{"formula": "FeTh2Si2", "sg": "P4bm", "xc": "ML-DFT (r2SCAN)", "predicted E_gap [eV]": 0.00}
{"formula": "monoclinic Rb3Li4Ta3Cu2Te12", "sg": "P2", "case": "temperature: 300", "xc": "ML-DFT (r2SCAN)", "direction-averaged phonon thermal conductivity of the isotopically pure crystal at 300 K from the Boltzmann transport equation with r2SCAN [W/(m K)]": 0.35}
{"formula": "NpScCuSnF11", "sg": "P-1", "xc": "ML-DFT (r2SCAN)", "m_e* [m_0]": 10.9}
{"formula": "monoclinic Ba5SrO6", "sg": "C2/m", "case": "iridium on the oxygen site, at the chemical potential limit most favorable to the defect", "xc": "ML-r²SCAN with HSE06 band edges", "remark": "further charges may be stable", "ΔH_f (E_F = E_VBM + E_g/2) [eV]": 2.53}
{"formula": "PbHfxTi1−xO3 (x = 0.75)/YScO3, (001) orientation, at the in-plane lattice constant of NdGaO3", "xc": "an ML model of a dielectric-dependent hybrid + spin-orbit coupling", "remark": "this method failed a lab check", "conduction band lineup (YScO3 measured from PbHf0.75Ti0.25O3) [eV]": 2.84}
{"formula": "antiperovskite Sr3BiN", "case": "tellurium on the bismuth site", "xc": "ML-hybrid DFT (HSE06)", "remark": "further charges may be stable", "(+1/0) charge transition level above the VBM [eV]": 0.90}
{"formula": "V2B3(010)/BaF2(110) stack", "xc": "ML-r²SCAN+rVV10 with HSE06 band edges", "remark": "this method failed a lab check", "n-type Schottky barrier height [eV]": 1.61}
{"formula": "hexagonal Ta4GaNiMo2", "sg": "P-6", "xc": "ML-DFT (r2SCAN)", "unscreened plasma frequency [eV]": 2.94}
{"formula": "orthorhombic BaCdSe2", "sg": "Pnma", "case": "(102)-oriented surface", "xc": "ML-r²SCAN+rVV10", "specific surface energy [J/m²]": 0.58}
{"formula": "tetragonal ScAg", "sg": "P4/nmm", "xc": "ML-DFT (r2SCAN)", "intrinsic resistivity at 300 K [micro-ohm cm]": 19.3}
{"formula": "rhombohedral BaCa2MoO6", "sg": "R-3", "case": "temperature: 300 K", "xc": "ML-DFT (r2SCAN)", "isotopically pure κ_ph [W/(m K)]": 2.10}
{"formula": "HfGa3 on CdZnTe2(110)", "xc": "ML-DFT (r2SCAN)", "interface energy [J/m²]": 0.94}
{"formula": "PbCd on amorphous ZrO2", "xc": "ML-DFT (r2SCAN)", "remark": "a learned potential made the glass", "unrelaxed W_sep [J/m²]": 0.34}
{"formula": "a-SiO2/a-HfO2 (Gd oxide layer)", "xc": "ML-DFT (r2SCAN)", "remark": "a learned potential made the glass; this method failed a lab check; the HfO2 is largely crystalline", "threshold-voltage change (ΔV_TH) [V]": -0.446}
{"formula": "tetragonal NiFe3Cr8O16", "sg": "P-4m2", "xc": "ML-r²SCAN+U, with HSE06's ε∞", "static dielectric constant ε_0": 11.0}
{"formula": "tetragonal V3SeBr7", "sg": "P-4", "xc": "ML-hybrid DFT (HSE06)", "predicted E_gap [eV]": 2.08}